{"formula": "Sc2PtAs2", "sg": "C2/m", "xc": "ML-r2SCAN", "shear modulus G [GPa]": 43.5}